Surrogate-model predictions

Crystal & Functional & Remark & Result \\
\hline
Ru2B3(10-10) [P6_3/mmc]/HgIn(11-20) [R-3m] & ML-predicted r2SCAN+rVV10 & - & work of separation per unit area 2.02 J/m2 \\
Cu15Si4(100) [I-43d]/V5Si3(110) [I4/mcm] & ML-predicted r2SCAN+rVV10 & - & work of separation per unit area 3.83 J/m2 \\
Al(100) [Fm-3m]/Pt(100) [Fm-3m] & ML-predicted r2SCAN+rVV10 & - & work of separation per unit area 6.13 J/m2 \\
Ba2PbO4(112) [I4/mmm]/SrO(100) [Fm-3m] & ML-predicted r2SCAN+rVV10 & - & work of separation per unit area 0.66 J/m2 \\
Cu3Al(100) [Pmmn]/Pd5B2(201) [C2/c] & ML-predicted r2SCAN+rVV10 & - & work of separation per unit area 3.16 J/m2 \\
Fm-3m ZrB12(100) on P-1 HfZrO4(001) [baddeleyite (001)] & ML-predicted r2SCAN+rVV10 & this method failed a lab check: work of separation & work of separation per unit area 2.47 J/m2 \\
Fd-3m SrPd2(100) on Pm-3m BaNbO3(100) & ML-predicted r2SCAN+rVV10 & - & work of separation per unit area 1.78 J/m2 \\
InAs(110) [F-43m]/SnTe(110) [Fm-3m] & ML-predicted r2SCAN+rVV10 & - & work of separation per unit area 0.74 J/m2 \\
Pt(001) on Ga-ended Ti2GaC(0001) (211 MAX structure) & ML-predicted r2SCAN+rVV10 & this method has passed no lab check, and failed one on pairs that react & interface separation energy 4.88 J/m2 \\
CaAg(001) [Cmcm]/IrGe4(10-11) [P3_121] & ML-predicted r2SCAN+rVV10 & - & work of separation per unit area 1.85 J/m2 \\
V3B2(110) [P4/mbm]/CaB2O4(001) [Pbcn] & ML-predicted r2SCAN+rVV10 & this method failed a lab check: work of separation & work of separation per unit area 1.38 J/m2 \\
SrS(100) [Fm-3m]/SrCuAs(10-10) [P6_3/mmc] & ML-predicted r2SCAN+rVV10 & - & work of separation per unit area 0.86 J/m2 \\
IrF3(10-14) [R-3c]/K2SnCl6(110) [Fm-3m] & ML-predicted r2SCAN+rVV10 & - & work of separation per unit area 1.2 J/m2 \\
Sr4P2O(001) [I4/mmm]/AgTaF6(110) [P4_2/mcm] & ML-predicted r2SCAN+rVV10 & - & work of separation per unit area 0.62 J/m2 \\
Ti5Si4(001) [P4_12_12]/V3Sn(100) [Pm-3n] & ML-predicted r2SCAN+rVV10 & - & work of separation per unit area 4.41 J/m2 \\
Ta(110)/B-terminated ReB2(0001) (rhenium diboride type) stack & ML-predicted r2SCAN+rVV10 & this method has passed no lab check, and failed one on pairs that react & interface separation energy 5.33 J/m2 \\
CuAu3(111) [Pm-3m]/BaTiF6(01-12) [R-3m] & ML-predicted r2SCAN+rVV10 & this method failed a lab check: work of separation & work of separation per unit area 0.42 J/m2 \\
Ccce AuSn4(010) on P63/mmc PdTe(10-11) & ML-predicted r2SCAN+rVV10 & - & work of separation per unit area 1.2 J/m2 \\
BaAg5(0001) [P6/mmm]/GaSe(0001) [P-6m2] & ML-predicted r2SCAN+rVV10 & this method failed a lab check: work of separation & work of separation per unit area 0.57 J/m2 \\
Pm-3m ThRh3(100) on I4/mcm CuAl2(110) & ML-predicted r2SCAN+rVV10 & - & work of separation per unit area 5.9 J/m2 \\
P213 RhSi(110) on Cmcm ScGe2(010) & ML-predicted r2SCAN+rVV10 & - & work of separation per unit area 2.51 J/m2 \\
Pm-3m Ti3AlN(110) on Pn-3m Cu2O(110) & ML-predicted r2SCAN+rVV10 & this method failed a lab check: work of separation & work of separation per unit area 3.84 J/m2 \\
Ta2GaC(0001) [P6_3/mmc]/VB2(10-11) [P6/mmm] & ML-predicted r2SCAN+rVV10 & - & work of separation per unit area 5.11 J/m2 \\
P63/mmc WB2(0001) on Fm-3m SrSe(100) & ML-predicted r2SCAN+rVV10 & this method failed a lab check: work of separation & work of separation per unit area 1.28 J/m2 \\
CoSi(111) [P2_13]/Ar(111) [Fm-3m] & ML-predicted r2SCAN+rVV10 & this method failed a lab check: work of separation & work of separation per unit area 0.19 J/m2 \\
Cmcm Pd3S(001) on P-3m1 CaMg2Sb2(10-11) & ML-predicted r2SCAN+rVV10 & this method failed a lab check: work of separation & work of separation per unit area 1.95 J/m2 \\
Im-3m Li(111) on F-43m LiZnN(110) & ML-predicted r2SCAN+rVV10 & this method failed a lab check: work of separation & work of separation per unit area 1.34 J/m2 \\
TmIn3(100) [Pm-3m]/CaS(100) [Fm-3m] & ML-predicted r2SCAN+rVV10 & this method failed a lab check: work of separation & work of separation per unit area 0.67 J/m2 \\
Pnma NiSi(001) on P-6m2 WN(0001) & ML-predicted r2SCAN+rVV10 & - & work of separation per unit area 4.95 J/m2 \\
TaN(10-10) [P-6m2]/BaMoO3(100) [Pm-3m] & ML-predicted r2SCAN+rVV10 & - & work of separation per unit area 2.25 J/m2 \\
InSb(110) [F-43m]/CaHBr(001) [P4/nmm] & ML-predicted r2SCAN+rVV10 & - & work of separation per unit area 0.16 J/m2 \\
Ir(001)/SnO2(100) (rutile type) stack & ML-predicted r2SCAN+rVV10 & this method failed a lab check: a work of adhesion's change between two substrates & interface separation energy 2.39 J/m2 \\